Surrogate-model predictions for materials that may not exist

[ML-DFT-r2SCAN] Ba₃PdCd₃ (space group C2/m, no. 12), Pd–Cd antisite pair, charge: 0: formation energy of a close antisite pair = 0.36 eV
[ML-DFT-r2SCAN] CaCTeO5 (space group Pbca), Ca and Te on each other's sites, charge: 0: formation energy of a close antisite pair = 1.98 eV
[ML-DFT-r2SCAN] Fe₅Sn₃Ge₂ (space group C2/m, no. 12), Sn–Fe antisite pair, charge: 0: formation energy of a close antisite pair = 1.65 eV
[ML-DFT-r2SCAN] GeNiCrIr (space group Pmmm), Ni and Cr on each other's sites, charge: 0: formation energy of a close antisite pair = 0.34 eV
[ML-DFT-r2SCAN] Mn₄Al₃Sn (space group P4/nmm, no. 129), Sn–Mn antisite pair, charge: 0: formation energy of a close antisite pair = 1.02 eV
[ML-DFT-r2SCAN] C₃H₆KO₇P (space group P2₁2₁2₁, no. 19), H–P antisite pair, charge: 0: formation energy of a close antisite pair = 3.79 eV
[ML-DFT-r2SCAN] Bi₆MoO₁₂ (space group P2₁, no. 4), Mo–Bi antisite pair, charge: 0: formation energy of a close antisite pair = 2.05 eV
[ML-DFT-r2SCAN] CuSc₃P₂Se₂ (space group P4̄m2, no. 115), Cu–Sc antisite pair, charge: 0: formation energy of a close antisite pair = 1.81 eV
[ML-DFT-r2SCAN] MgS (space group P42/mmc), Mg and S on each other's sites, charge: 0: formation energy of a close antisite pair = 7.58 eV
[ML-DFT-r2SCAN] ScSn (space group Cmcm, no. 63), Sn–Sc antisite pair, charge: 0: formation energy of a close antisite pair = 3.44 eV
[ML-DFT-r2SCAN] MnGa₂Se₃S (space group P1, no. 1), Ga–Se antisite pair, charge: 0: formation energy of a close antisite pair = 4.64 eV
[ML-DFT-r2SCAN] Sc2IrCu (space group P4/mmm), Cu and Sc on each other's sites, charge: 0: formation energy of a close antisite pair = 1.93 eV
[ML-DFT-r2SCAN] YPtIn (space group P-62m), In and Pt on each other's sites, charge: 0: formation energy of a close antisite pair = 1.61 eV
[ML-DFT-r2SCAN] ScZnLa₂ (space group P4/nmm, no. 129), La–Zn antisite pair, charge: 0: formation energy of a close antisite pair = 1.57 eV
[ML-DFT-r2SCAN] Co₂MnSn (space group Fm3̄m, no. 225), Co–Mn antisite pair, charge: 0: formation energy of a close antisite pair = 0.78 eV
[ML-DFT-r2SCAN] Na₃PSeO₃ (space group R3c, no. 161), P–O antisite pair, charge: 0: formation energy of a close antisite pair = 4.63 eV
[ML-DFT-r2SCAN] YHf₂O₅Cl (space group P2₁/c, no. 14), Y–Cl antisite pair, charge: 0: formation energy of a close antisite pair = 6.88 eV
[ML-DFT-r2SCAN] Na₃AlP₂ (space group Ibam, no. 72), Na–P antisite pair, charge: 0: formation energy of a close antisite pair = 3.03 eV
[ML-DFT-r2SCAN] Ti6Al2N (space group P-3m1), Al and Ti on each other's sites, charge: 0: formation energy of a close antisite pair = 1.13 eV
[ML-DFT-r2SCAN] LaBa (space group Pm-3m), Ba and La on each other's sites, charge: 0: formation energy of a close antisite pair = 0.23 eV
[ML-DFT-r2SCAN] Ca4Sc3Zn2Sb6Pd13 (space group P-4m2), Zn and Sb on each other's sites, charge: 0: formation energy of a close antisite pair = 0.75 eV
[ML-DFT-r2SCAN] Ba₂Sr₂SnGe (space group F4̄3m, no. 216), Sn–Ba antisite pair, charge: 0: formation energy of a close antisite pair = 3.58 eV
[ML-DFT-r2SCAN] Mg6GaN5 (space group P63/mcm), Mg and Ga on each other's sites, charge: 0: formation energy of a close antisite pair = 1.64 eV
[ML-DFT-r2SCAN] MoRh2 (space group I4/mcm), Mo and Rh on each other's sites, charge: 0: formation energy of a close antisite pair = 1.12 eV